Estimates, from a fitted model

ML-estimated θ_D [K]
CaSnS₂ | 283
Sc2SeO2 (space group P63/mmc) | 485
Tb₃Sc₁₂Nb₂P₈ | 391
Fe0.11Pd0.89 | 290
V₀.₆₅W₀.₃₅ (space group Im3̄m) | 342
NaBi2 | 123
LuTi2O5 | 494
ScPbCo | 275
Sr₆Ga₃N₇ | 357
La₀.₈Ce₀.₂Cu₀.₄Te₂ | 206
Ge4Te9 | 163
Mn₁.₇Ni₀.₃P₂S₆ | 252
CdFe₃C | 401
BaGdTlO3 (space group Cmcm) | 241
Ca₀.₉₂Pd₄Sb₁₀.₉Sn₁.₁ | 212
Ce₃In₄Pt₃ | 199
Nb₀.₉₇Ti₀.₀₃ | 271
Ba2Eu(OH)6 | 280
TaZnP | 346
HfFeSb | 291
As3CaRu5 | 346
OBi₃ | 138
In₀.₁Al₀.₉Ga₂As₃ | 343
SrSn₁₂Pt₄ | 177
CeAl₄Sn₂Ir (space group P4/mmm) | 296
Li₂Pt₃C | 220
WIr₂O₂ | 321
YSi₈Au₄ | 334
Bi₂Te₂Rh₃ | 191
KRu₁.₉Ir₀.₁P₂ | 278
SrGa₀.₇₉Al₀.₂₁Ge | 273
ZrPdBi | 189